At the ML-r²SCAN+rVV10 with HSE06 band edges level, F4̄3m InSb(110) on R3̄c InF₃(011̄2) shows a valence offset (film less substrate) of 5.55 eV. At the ML-r²SCAN with HSE06 band edges level, TiGe2 on 6H-SiC(0001) (remark: this method failed a lab check) shows an electron barrier of 0.89 eV. According to ML-DFT (r2SCAN), amorphous Ni72Hf28 oxynitride with 18% N (remark: a learned potential made the glass) has a static dielectric constant of 16.5. According to ML-DFT (r2SCAN), an amorphous SiO₂–HfO₂ dielectric stack incorporating a layer of Ti–Ho–O with cation fractions of 75% Ti and 25% Ho (remark: a learned potential made the glass; this method failed a lab check; the HfO2 is largely crystalline) has a threshold shift of -0.111 V. According to ML-r²SCAN+rVV10, a Pm3̄m NdZn(111)/R3̄m YOF(0001) stack (remark: this method failed a lab check) has a work of separation of 0.61 J/m². According to ML-HSE06 + spin-orbit coupling, In0.125Al0.875As0.25Sb0.75/In0.25Ga0.75As on InAs(001) (remark: this method failed a lab check) has a hole barrier from the first layer into the second of -0.13 eV. According to ML-r²SCAN+rVV10, ZnFe₃Cu₂Al₄ (P4/mmm, tetragonal) has a bulk modulus of 132 GPa. At the ML-hybrid DFT (HSE06) level, substitutional Ru on the Lu site in LuTaO₄ (P2/c, monoclinic) (remark: further charges may be stable) shows a transition level above valence band (0/-1) of 3.70 eV.